* R-3m PdCoO2(0001) on P63/mmc Ti(0001): ML-r²SCAN+rVV10 (remark: this method failed a lab check) W_sep 6.75 J m-2